Estimated by a model fitted to DFT

## C (carbon) (Fd-3m), H_i-Li_i
estimated HSE06 results
remark: shallow levels aren't counted
transition level ε(+1/0) measured from the VBM: 1.86 eV

## beta-Si3N4 (P63/m), Mg on Si's site next to interstitial Fe
ML-predicted HSE06 results
remark: shallow levels aren't counted
transition level ε(0/−1) measured from the VBM: 1.98 eV